Task: estimate the ML-r²SCAN+rVV10 result for 2L-CdBr(OH) (remark: this method failed a lab check).
Answer: work of separation 0.279 J m-2

Q: What does ML-r²SCAN give for a Pt3Nb gate on amorphous ZrO2 (remark: a learned potential made the glass)?
A: The W_sep (unrelaxed) is 2.22 J m-2.

Q: What does ML-r²SCAN give for the (110) surface of Ta2ReOs (Fm-3m)?
A: The work function φ is 4.79 eV.

Q: What does ML-HSE give for the point defect V_Mg in monoclinic Mg2Si2As3P (C2, monoclinic) (remark: further charges may be stable)?
A: The (0/1−) defect level above the top of the valence band is 0.44 eV.

Task: estimate the ML-GGA-PBEsol result for orthorhombic Pr2ZnTe4 (Pmma, orthorhombic).
Answer: bulk elastic modulus 45.7 GPa

Task: estimate the ML-r²SCAN result for Sr2ZrGeO6 (I4/m).
Answer: clamped-ion permittivity ε∞ computed with the r2SCAN functional 4.11

Task: estimate the ML-r²SCAN+rVV10 with HSE06 band edges result for a monoclinic SrGa4O7(100)/cubic Si(110) junction, lattice match 3.
Answer: band offset VBM(film) − VBM(substrate) -2.83 eV

Q: What does ML-r²SCAN+rVV10 with HSE06 band edges give for K(110) on ZrSiO4(101) (zircon structure)?
A: The electron Schottky barrier is 1.70 eV.